Calculated results with some random noise added

Formula; System; Functional; Transition level for -1/-2 relative to the VBM [eV]
monoclinic HfO2; Ba on Hf's site next to Nb on Hf's site; approximate HSE06; 4.28